## amorphous Sb55Sn45 oxide
ML-r²SCAN results
remark: a learned potential made the glass
static dielectric constant: 14.6

## amorphous Ta60Zr32Y8 oxide
ML-r²SCAN results
remark: a learned potential made the glass
static dielectric constant: 20.3

## melt-quenched amorphous Al19.2Mg10.4Zr10.4O60
ML-r²SCAN results
remark: a learned potential made the glass
static dielectric constant: 12.8

## melt-quenched amorphous Si24.7Ti8.7O66.7
ML-r²SCAN results
remark: a learned potential made the glass
static dielectric constant: 5.65

## amorphous Nb88Si12 oxide
ML-r²SCAN results
remark: a learned potential made the glass
static dielectric constant: 19.9

## melt-quenched amorphous B18.2Si14.9Zr3.3O63.6
ML-r²SCAN results
remark: a learned potential made the glass
static dielectric constant: 4.41

## amorphous Hf67Al21Te12 oxide
ML-r²SCAN results
remark: a learned potential made the glass
static dielectric constant: 16.7

## melt-quenched amorphous W17.8Sn9.6O72.6
ML-r²SCAN results
remark: a learned potential made the glass
static dielectric constant: 10.9